Estimates from a network trained on simulations for known or invented materials (not first-principles results)

Q: What does ML-r2SCAN+rVV10 give for the Ta₂O₅(100)/Au₂O₃(100) interface?
A: The interfacial dipole is 0.36 eV.

Task: estimate the ML-r2SCAN+rVV10 result for the YOF(0001)/CaCl₂(100) interface.
Answer: interfacial dipole -1.41 eV

Task: estimate the ML-r2SCAN+rVV10 result for the BaZnOS(110)/Te₃SeO₈(001) interface.
Answer: interfacial dipole 0.22 eV

Q: What does ML-r2SCAN+rVV10 give for the GeSe(001)/AgCl(100) interface?
A: The interfacial dipole is -0.61 eV.

Task: estimate the ML-r2SCAN+rVV10 result for Fd-3m CoAl2O4(110) on Fm-3m Xe(111).
Answer: interfacial dipole 0.44 eV

Q: What does ML-r2SCAN+rVV10 give for the Mo₂C(101)/Sb₂Te₃(0001) interface?
A: The interfacial dipole is -0.36 eV.

Task: estimate the ML-r2SCAN+rVV10 result for the GaS(0001)/cubic C(111) interface, lattice match 2.
Answer: interfacial dipole -0.66 eV

Task: estimate the ML-r2SCAN+rVV10 result for the CuSbS₂(001)/Ge(110) interface.
Answer: interfacial dipole -0.01 eV

Task: estimate the ML-r2SCAN+rVV10 result for the ZnTe(110)/tetragonal ZrO₂(100) interface, lattice match 2.
Answer: interfacial dipole 1.37 eV

Q: What does ML-r2SCAN+rVV10 give for P-3m1 HfS2(0001) on Pnnm FeP2(101)?
A: The interfacial dipole is 0.35 eV.

Task: estimate the ML-r2SCAN+rVV10 result for the Rb₂Te(111)/Ge(110) interface.
Answer: interfacial dipole -2.24 eV

Q: What does ML-r2SCAN+rVV10 give for the PtCoO₂(01-12)/GaAs(100) interface, lattice match 4?
A: The interfacial dipole is 0.24 eV.